Estimated by a model fitted to DFT

crystal; theory; remark; work of separation [J/m^2]
Pmc21 InGaN2(010) [wurtzite (10-10)] on Pnma LaRhO3(110); estimated r2SCAN+rVV10; -; 2.1
Er(0001) deposited on NiSi(011); estimated r2SCAN+rVV10; -; 3.9
Sr₂Ta₂O₇(010) deposited on CoAl₂O₄(100); estimated r2SCAN+rVV10; -; 1.3
TiAl(001) deposited on Bi₂GeO₅(110); estimated r2SCAN+rVV10; this method failed a lab check: work of separation; 3.5
β-W(111) deposited on W₂C(101); estimated r2SCAN+rVV10; -; 6.1
TbMg(100) deposited on Ca₃Ti₂O₇(100); estimated r2SCAN+rVV10; this method failed a lab check: work of separation; 2.1
P42/mnm MoO2(101) on Im-3m V(110); estimated r2SCAN+rVV10; -; 4.6
Ir(111) bonded to YSi(010); estimated r2SCAN+rVV10; this method has passed no lab check, and failed one on pairs that react; 3.5
Fm-3m TiN(100) on Fdd2 Sr3P4(100); estimated r2SCAN+rVV10; this method failed a lab check: work of separation; 0.8
LaRu₂(111) deposited on MgB₂(0001); estimated r2SCAN+rVV10; -; 4.6
ZrGe(110) deposited on AlAs(110); estimated r2SCAN+rVV10; this method failed a lab check: work of separation; 1.4
Nb₄AlC₃(0001) deposited on LaOF(100); estimated r2SCAN+rVV10; this method failed a lab check: work of separation; 1
V₅Si₃(100) deposited on LaCd(110); estimated r2SCAN+rVV10; -; 2.7
Te(101̄0) deposited on SrMg₂As₂(101̄1); estimated r2SCAN+rVV10; -; 0.4
Pt(111) bonded to Mo-terminated MoB₂(0001); estimated r2SCAN+rVV10; this method has passed no lab check, and failed one on pairs that react; 5
CoSi₂(110) deposited on Nb₂B₃(010); estimated r2SCAN+rVV10; -; 4.1
tetragonal YSi₂(103) deposited on TlBiS₂(101̄4); estimated r2SCAN+rVV10; this method failed a lab check: work of separation; 0.8
Fe(110) bonded to Sc-terminated ScB₂(0001); estimated r2SCAN+rVV10; this method has passed no lab check, and failed one on pairs that react; 3.9
Pt₅Se₄(001) deposited on Ba₂ZnAs₂(010); estimated r2SCAN+rVV10; this method failed a lab check: work of separation; 1
Ir₂Si(100) deposited on ThOS(001); estimated r2SCAN+rVV10; this method failed a lab check: work of separation; 1.9
YCu₅(112̄1) deposited on CoPt(101); estimated r2SCAN+rVV10; -; 3.6
Y₂C(101̄4) deposited on PbSe(110); estimated r2SCAN+rVV10; this method failed a lab check: work of separation; 1.7
I41/amd Mo2N(001) on F-43m BeSe(110); estimated r2SCAN+rVV10; this method failed a lab check: work of separation; 1.2
Ce(001) bonded to ThO₂(111); estimated r2SCAN+rVV10; this method failed a lab check: a work of adhesion's change between two substrates; 1.4
CoSi(111) deposited on Mo(110); estimated r2SCAN+rVV10; -; 4.9
TiW(110) [bcc (110)] deposited on monoclinic Al₂O₃(100); estimated r2SCAN+rVV10; this method failed a lab check: work of separation; 1.2
Ag₃AsS₃(112̄0) deposited on SiSe₂(010); estimated r2SCAN+rVV10; -; 0.3
Na(110) bonded to BaWO₄(001); estimated r2SCAN+rVV10; this method failed a lab check: a work of adhesion's change between two substrates; 0.5
Na(110) deposited on Fe₃Si(110); estimated r2SCAN+rVV10; -; 1.2
Na₂HgO₂(001) deposited on ZnSnSb₂(100); estimated r2SCAN+rVV10; -; 0.2
hexagonal NbN(101̄0) deposited on PbZrO₃(011); estimated r2SCAN+rVV10; this method failed a lab check: work of separation; 1
I4/mcm Cr5B3(112) on P63/mcm Ti5Si3(0001); estimated r2SCAN+rVV10; -; 4.5